At the ML-r2SCAN meta-GGA level, PbHfS2 in No. 20 shows a resistivity at 300 K of 38.9 μΩ cm.

At the ML-r2SCAN meta-GGA level, Y2MnCo2Si5 in No. 15 shows a resistivity at 300 K of 82 μΩ cm.

At the ML-r2SCAN meta-GGA level, Nb5Si2Sb in No. 140 shows a resistivity at 300 K of 32.9 μΩ cm.

At the ML-PBEsol + SOC level, Ga2PbTe in I-42d shows a resistivity at 300 K of 53 μΩ cm.

According to ML-DFT (PBEsol), BiCu6O8 in No. 225 has a resistivity at 300 K of 54 μΩ cm.

At the ML-DFT (PBEsol) level, WBi in No. 187 shows a resistivity at 300 K of 26.1 μΩ cm.

At the ML-r2SCAN meta-GGA level, Sc5ZrSn3 in P63/mcm shows a resistivity at 300 K of 79 μΩ cm.

At the ML-r2SCAN meta-GGA level, Sc4GeB4N in R3m shows a resistivity at 300 K of 29.4 μΩ cm.

According to ML-r2SCAN meta-GGA, Ru6ZnSe2 in No. 189 has a resistivity at 300 K of 88 μΩ cm.

At the ML-r2SCAN meta-GGA level, Rh2TiTe6 in No. 164 shows a resistivity at 300 K of 101 μΩ cm.

According to ML-r2SCAN meta-GGA, Nb8ReC4 in No. 12 has a resistivity at 300 K of 61 μΩ cm.

At the ML-r2SCAN meta-GGA level, CdCuGa2Rh4 in P4/mmm shows a resistivity at 300 K of 6.4 μΩ cm.

At the ML-r2SCAN meta-GGA level, Zr4O5F in No. 111 shows a resistivity at 300 K of 62 μΩ cm.

At the ML-r2SCAN meta-GGA level, BaRhCd in No. 12 shows a resistivity at 300 K of 54 μΩ cm.

According to ML-r2SCAN meta-GGA, Y2Ni2Ge in No. 71 has a resistivity at 300 K of 40.5 μΩ cm.

According to ML-PBEsol + SOC, C15 YNi2 has a resistivity at 300 K of 25.8 μΩ cm.

At the ML-r2SCAN meta-GGA level, Ca4As3 in I-43d shows a resistivity at 300 K of 126 μΩ cm.

According to ML-r2SCAN meta-GGA, Sr10Ca3B4O7 in No. 166 has a resistivity at 300 K of 39.1 μΩ cm.

At the ML-r2SCAN meta-GGA level, Y3Sc2FeNiB6C4 in No. 38 shows a resistivity at 300 K of 61 μΩ cm.

According to ML-DFT (PBEsol), V3GeO2C in No. 227 has a resistivity at 300 K of 115 μΩ cm.

At the ML-r2SCAN meta-GGA level, LaCo2In2 in No. 12 shows a resistivity at 300 K of 60 μΩ cm.

At the ML-r2SCAN meta-GGA level, Mn4Re6Si5Ru3 in No. 160 shows a resistivity at 300 K of 110 μΩ cm.

According to ML-r2SCAN meta-GGA, NiPd3Ga in No. 12 has a resistivity at 300 K of 11.6 μΩ cm.

At the ML-r2SCAN meta-GGA level, MoCr2Rh5 in No. 139 shows a resistivity at 300 K of 19.4 μΩ cm.

At the ML-r2SCAN meta-GGA level, Al2HfN3 in No. 156 shows a resistivity at 300 K of 32.8 μΩ cm.

According to ML-r2SCAN meta-GGA, LaZnGa in No. 194 has a resistivity at 300 K of 62 μΩ cm.

According to ML-DFT (PBEsol), Zr6PtNb2 in No. 189 has a resistivity at 300 K of 97 μΩ cm.

According to ML-r2SCAN meta-GGA, Zr2FeNi6 in No. 12 has a resistivity at 300 K of 35.8 μΩ cm.

At the ML-PBEsol + SOC level, Th3ReC4 in No. 2 shows a resistivity at 300 K of 96 μΩ cm.

At the ML-r2SCAN meta-GGA level, Zr2VMo3 in No. 166 shows a resistivity at 300 K of 20.6 μΩ cm.

At the ML-r2SCAN meta-GGA level, Ca4NbCu2Ge6Pt5 in No. 8 shows a resistivity at 300 K of 49 μΩ cm.

According to ML-r2SCAN meta-GGA, Ca3Pd4P4 in Pmmm has a resistivity at 300 K of 35.9 μΩ cm.